monoclinic HgFr2Po2 in C2/m, no. 12 | ML-r²SCAN shifted to the HSE06 gap with spin–orbit coupling | threshold energy for direct absorption of 1 per micrometer: 1.5 eV
tetragonal InSr2O3Cl in P4/nmm, no. 129 | ML-r²SCAN+rVV10 shifted to the HSE06 gap | threshold energy for direct absorption of 1 per micrometer: 4.5 eV
CsBa2GeO4F in I4/mcm | ML-r²SCAN shifted to the HSE06 gap | threshold energy for direct absorption of 1 per micrometer: 6.1 eV
orthorhombic CoBe2Te3 in Imm2, no. 44 | ML-r²SCAN+rVV10 shifted to the HSE06 gap | threshold energy for direct absorption of 1 per micrometer: 2.2 eV
hexagonal MnNa6S4 in P6_3mc, no. 186 | ML-r²SCAN+rVV10 shifted to the HSE06 gap | threshold energy for direct absorption of 1 per micrometer: 3.0 eV
monoclinic AgKRbH3 in P2_1/m, no. 11 | ML-r²SCAN shifted to the HSE06 gap | threshold energy for direct absorption of 1 per micrometer: 3.4 eV
CaBiO2Br in Cmcm | ML-r²SCAN shifted to the HSE06 gap | threshold energy for direct absorption of 1 per micrometer: 4.8 eV
monoclinic IrCs3F6 in C2/m, no. 12 | ML-r²SCAN shifted to the HSE06 gap | threshold energy for direct absorption of 1 per micrometer: 6.5 eV
tetragonal Ag4HfBa3Se10 in P4_2/m, no. 84 | ML-r²SCAN+rVV10 shifted to the HSE06 gap | threshold energy for direct absorption of 1 per micrometer: 1.5 eV
orthorhombic C4F7InO5 in Cmcm, no. 63 | ML-r²SCAN+rVV10 shifted to the HSE06 gap | threshold energy for direct absorption of 1 per micrometer: 7.1 eV
InUBr5 in C2/c | ML-r²SCAN+U shifted to the HSE06 gap | threshold energy for direct absorption of 1 per micrometer: 2.8 eV
orthorhombic PdNi4O4F6 in Pmn2_1, no. 31 | ML-r²SCAN+U shifted to the HSE06 gap | threshold energy for direct absorption of 1 per micrometer: 1.7 eV
CaGe3Te4 in I4/mmm | ML-r²SCAN+rVV10 shifted to the HSE06 gap | threshold energy for direct absorption of 1 per micrometer: 0.7 eV
rhombohedral ordered Zn0.25Cd0.75CO3 in R-3, no. 148 | ML-r²SCAN shifted to the HSE06 gap | threshold energy for direct absorption of 1 per micrometer: 5.9 eV
triclinic SrRaBaO6 in P-1, no. 2 | ML-r²SCAN shifted to the HSE06 gap | threshold energy for direct absorption of 1 per micrometer: 4.7 eV
monoclinic ordered K0.75Rb0.25CrF4 in P2_1, no. 4 | ML-r²SCAN+U shifted to the HSE06 gap | threshold energy for direct absorption of 1 per micrometer: 5.6 eV